Estimated by a model fitted to DFT

According to ML-estimated r²SCAN+rVV10, the Sr(111)/ZrSiO<sub>4</sub>(101) (zircon type) interface (remark: this method failed a lab check: a work of adhesion's change between two substrates) has a work of separation of 1.4 J/m².
According to ML-estimated r²SCAN+rVV10, Hf(0001) on TiSi2(010) (C54 structure) (remark: this method has passed no lab check, and failed one on pairs that react) has a work of separation of 3.98 J/m².
At the ML-estimated r²SCAN+rVV10 level, MAX-phase Ti<sub>2</sub>AlN(0001) on tetragonal Dy<sub>2</sub>O<sub>2</sub>Te(101) (remark: this method failed a lab check: work of separation) shows a work of separation of 2.28 J/m².
According to ML-estimated r²SCAN+rVV10, L10 MnPt(001) on rhombohedral NaErS<sub>2</sub>(10-14) (remark: this method failed a lab check: work of separation) has a work of separation of 1.76 J/m².
According to ML-estimated r²SCAN+rVV10, trigonal Ag<sub>2</sub>F(10-10) on orthorhombic PtF<sub>4</sub>(010) (remark: this method failed a lab check: work of separation) has a work of separation of 1.24 J/m².
At the ML-estimated r²SCAN+rVV10 level, tetragonal SrAu<sub>2</sub>O<sub>4</sub>(110) on orthorhombic CsO(011) shows a work of separation of 0.73 J/m².
At the ML-estimated r²SCAN+rVV10 level, hexagonal Nb<sub>5</sub>N<sub>6</sub>(0001) on rhombohedral Bi<sub>2</sub>Te<sub>2</sub>Se(0001) (remark: this method failed a lab check: work of separation) shows a work of separation of 1.47 J/m².
At the ML-estimated r²SCAN+rVV10 level, rhombohedral CrBr<sub>3</sub>(0001) on β-Ag<sub>2</sub>MoO<sub>4</sub>(111) shows a work of separation of 0.28 J/m².
According to ML-estimated r²SCAN+rVV10, hexagonal Nb<sub>3</sub>Te<sub>4</sub>(10-10) on cubic HfPdSn(110) (remark: this method failed a lab check: work of separation) has a work of separation of 1.6 J/m².
According to ML-estimated r²SCAN+rVV10, tetragonal Hf<sub>3</sub>Ge<sub>2</sub>(110) on cubic LaNi<sub>2</sub>(110) has a work of separation of 3.56 J/m².
According to ML-estimated r²SCAN+rVV10, orthorhombic KO(111) on rhombohedral NiBr<sub>2</sub>(0001) has a work of separation of 0.31 J/m².
According to ML-estimated r²SCAN+rVV10, hexagonal Nb<sub>2</sub>GaC(0001) on hexagonal NdGa<sub>2</sub>(10-11) has a work of separation of 3.38 J/m².
At the ML-estimated r²SCAN+rVV10 level, cubic V<sub>3</sub>Sn(100) on cubic SrTl(111) shows a work of separation of 1.94 J/m².
According to ML-estimated r²SCAN+rVV10, orthorhombic Pt<sub>2</sub>Ge<sub>3</sub>(100) on tetragonal HfSiS(001) has a work of separation of 1 J/m².
According to ML-estimated r²SCAN+rVV10, cubic ScS(100) on cubic In<sub>2</sub>O<sub>3</sub>(100) (remark: this method failed a lab check: work of separation) has a work of separation of 1.27 J/m².
At the ML-estimated r²SCAN+rVV10 level, hcp Lu(0001) on hexagonal Tc(10-10) shows a work of separation of 4.12 J/m².